A fitted model's guesses

AlN(0001) contacted by Hf$_{3}$Si$_{2}$ / ML-r²SCAN / interfacial energy γ 2.16 J m-2
3C-SiC(100) contacted by RhPb$_{2}$ / ML-r²SCAN / interfacial energy γ 1.29 J m-2
AlN(10$\bar{1}$0) contacted by Nb$_{4}$N$_{5}$ / ML-r²SCAN / interfacial energy γ 1.91 J m-2
VP on GaN(0001) / ML-r²SCAN / interfacial energy γ 1.41 J m-2
AlGaN$_{2}$(0001) contacted by TiFe / ML-r²SCAN / interfacial energy γ 0.98 J m-2
V2B3 on InGaP2(001) / ML-r²SCAN / interfacial energy γ 1.54 J m-2
Ge(110) contacted by YAu / ML-r²SCAN / interfacial energy γ -0.16 J m-2
WRh3 on InGaP2(001) / ML-r²SCAN / interfacial energy γ 0.13 J m-2
YB12 on Ge(110) / ML-r²SCAN / interfacial energy γ 1.47 J m-2
Si(100) contacted by NbPt$_{2}$, with Ba segregation / ML-r²SCAN / interfacial energy γ -0.08 J m-2
ZnTe(001) contacted by VNi$_{3}$ / ML-r²SCAN / interfacial energy γ 1.29 J m-2
CdS(0001) contacted by PtAl$_{2}$ / ML-r²SCAN / interfacial energy γ 0.34 J m-2
TiAl on CdTe(110) / ML-r²SCAN / interfacial energy γ 0.74 J m-2
MgIn on SiGe(110) / ML-r²SCAN / interfacial energy γ 0.60 J m-2
GaSb(100) contacted by CuAl / ML-r²SCAN / interfacial energy γ 1.02 J m-2
ZnS(110) contacted by V$_{3}$Ir / ML-r²SCAN / interfacial energy γ 1.36 J m-2
Ta3Sb on CdSe(0001) / ML-r²SCAN / interfacial energy γ 0.60 J m-2
NiSi2 on Ge(001) / ML-r²SCAN / interfacial energy γ 0.84 J m-2
NbRh on H-terminated diamond(001) / ML-r²SCAN / interfacial energy γ 2.37 J m-2
Cd$_{2}$SeTe(001) contacted by AuGa / ML-r²SCAN / interfacial energy γ 0.53 J m-2
AlSb(001) contacted by Rh$_{2}$Si / ML-r²SCAN / interfacial energy γ 0.47 J m-2
InAs(100) contacted by TaV$_{2}$ / ML-r²SCAN / interfacial energy γ 0.13 J m-2
Si(100) contacted by LaPb$_{3}$, with P segregation / ML-r²SCAN / interfacial energy γ 0.42 J m-2
Sc3Si5 on N-terminated diamond(001) / ML-r²SCAN / interfacial energy γ 1.76 J m-2
InAs(110) contacted by Mo$_{2}$N / ML-r²SCAN / interfacial energy γ 1.19 J m-2
Nb3Rh on BeTe(110) / ML-r²SCAN / interfacial energy γ 0.98 J m-2
ReSi on ZnSe(001) / ML-r²SCAN / interfacial energy γ 1.77 J m-2
diamond(111) contacted by Pt$_{3}$In / ML-r²SCAN / interfacial energy γ 3.78 J m-2
InP(110) contacted by GdSi / ML-r²SCAN / interfacial energy γ -0.51 J m-2
Cd$_{2}$SeTe(110) contacted by VSi$_{2}$ / ML-r²SCAN / interfacial energy γ 1.64 J m-2
4H-SiC(000$\bar{1}$) contacted by PtIn$_{2}$ / ML-r²SCAN / interfacial energy γ 1.72 J m-2
GaP(110) contacted by LuB$_{2}$ / ML-r²SCAN / interfacial energy γ 0.84 J m-2